# Output of a DFT surrogate for materials that may not exist (not simulated directly)

FeSnVO6 (P42nm) | ML-r2SCAN+U | hole mass: 1.84 m_e
C12H20N2O6 (P-1, #2) | ML-r2SCAN+rVV10 | hole mass: 9.4 m_e